ML-r²SCAN gives YZrInO<sub>5</sub> (Cmcm) a volume of 15 Å³/atom.
ML-r²SCAN gives Nb<sub>14</sub>WBi (P4/mmm) a volume of 18 Å³/atom.
ML-r2SCAN+U+rVV10 gives Ti<sub>4</sub>Ge<sub>7</sub>IrF<sub>32</sub> (Pna2<sub>1</sub>) a volume of 14 Å³/atom.
ML-r2SCAN+rVV10 predicts that BiSbTe<sub>2</sub>Se (R3m) has a volume of 32 Å³/atom.
ML-r2SCAN+rVV10 predicts that MoIn<sub>31</sub>P<sub>32</sub> (P-43m) has a volume of 25 Å³/atom.
ML-r²SCAN gives Ca<sub>3</sub>Cd<sub>2</sub>Ru<sub>10</sub>O<sub>25</sub> (R-3m) a volume of 12 Å³/atom.
ML-r²SCAN gives Gd<sub>23</sub>Mg<sub>4</sub>Pt<sub>7</sub> (Pm) a volume of 28 Å³/atom.
ML-r2SCAN+rVV10 gives Co10F12 (I41/a) a volume of 12 Å³/atom.